a-(Ta₂O₅)₀.₃₂₆(HfO₂)₀.₅₁₉(Al₂O₃)₀.₁₅₆ / ML-r2SCAN+rVV10 (remark: a learned potential made the glass) / density (d) 7.62 g/cm^3
amorphous Si41Te45Sb14 / ML-r2SCAN+rVV10 (remark: a learned potential made the glass) / density (d) 4.45 g/cm^3
a-Si₀.₅₉Al₀.₂₅B₀.₁₆O₀.₃₈N₀.₉₄ / ML-r2SCAN+rVV10 (remark: a learned potential made the glass) / density (d) 2.86 g/cm^3
amorphous P4S44Se52 / ML-r2SCAN+rVV10 (remark: a learned potential made the glass) / density (d) 3.17 g/cm^3
Co₅₆Fe₁₅Hf₆B₂₃ metallic glass (at.%) / ML-r²SCAN (remark: a learned potential made the glass) / density (d) 8.83 g/cm^3
amorphous W76Nb14Ga10 oxide / ML-r2SCAN+rVV10 (remark: a learned potential made the glass) / density (d) 5.04 g/cm^3
a-Si₀.₄₈B₀.₂₇Bi₀.₂₅O₁.₂₉N₀.₃ / ML-r2SCAN+rVV10 (remark: a learned potential made the glass) / density (d) 4.10 g/cm^3
a-(SiO₂)₀.₇₈₃(Y₂O₃)₀.₀₈₇(CaO)₀.₁₃ / ML-r2SCAN+rVV10 (remark: a learned potential made the glass) / density (d) 2.89 g/cm^3
Zr₈₁Ni₁₉ metallic glass (at.%) / ML-r²SCAN (remark: a learned potential made the glass) / density (d) 6.84 g/cm^3
a-Hf₁₈Ge₉Sb₃₃Te₄₀ (at.%) / ML-r2SCAN+rVV10 (remark: a learned potential made the glass) / density (d) 6.85 g/cm^3
amorphous Ta50La26Hf24 oxide / ML-r2SCAN+rVV10 (remark: a learned potential made the glass) / density (d) 7.84 g/cm^3
amorphous Ge24Se70Al6 / ML-r2SCAN+rVV10 (remark: a learned potential made the glass) / density (d) 4.08 g/cm^3
amorphous Ga73B9Ni8W10 / ML-r²SCAN (remark: a learned potential made the glass) / density (d) 7.69 g/cm^3
Pt₆₇Ni₁₅B₁₈ metallic glass (at.%) / ML-r²SCAN (remark: a learned potential made the glass) / density (d) 15.06 g/cm^3
amorphous W53Al47 / ML-r²SCAN (remark: a learned potential made the glass) / density (d) 11.68 g/cm^3
a-HfO₂–Sc₂O₃–ZrO₂ (94.8 mol% HfO₂, 3.1 mol% Sc₂O₃, 2.1 mol% ZrO₂) / ML-r2SCAN+rVV10 (remark: a learned potential made the glass) / density (d) 9.18 g/cm^3
amorphous As10Ge7Si4Se79 / ML-r2SCAN+rVV10 (remark: a learned potential made the glass) / density (d) 4.13 g/cm^3
a-(Ta₂O₅)₀.₅₂₇(TiO₂)₀.₄₇₃ / ML-r2SCAN+rVV10 (remark: a learned potential made the glass) / density (d) 6.66 g/cm^3
glassy Al-Si-Zr-O (cation ratio Al:Si:Zr = 51:45:4) / ML-r2SCAN+rVV10 (remark: a learned potential made the glass) / density (d) 2.76 g/cm^3
amorphous Fe79B8Si9P4 / ML-r²SCAN (remark: a learned potential made the glass) / density (d) 7.12 g/cm^3
a-HfO₂–GeO₂ (59 mol% HfO₂, 41 mol% GeO₂) / ML-r2SCAN+rVV10 (remark: a learned potential made the glass) / density (d) 7.21 g/cm^3
a-Ge₁₁As₁₁Te₇₈ (at.%) / ML-r2SCAN+rVV10 (remark: a learned potential made the glass) / density (d) 5.48 g/cm^3
a-GeO₂–Y₂O₃ (97.4 mol% GeO₂, 2.6 mol% Y₂O₃) / ML-r2SCAN+rVV10 (remark: a learned potential made the glass) / density (d) 3.76 g/cm^3
a-(SnO₂)₀.₆₇₈(Al₂O₃)₀.₁₄₉(ZnO)₀.₁₇₂ / ML-r2SCAN+rVV10 (remark: a learned potential made the glass) / density (d) 5.80 g/cm^3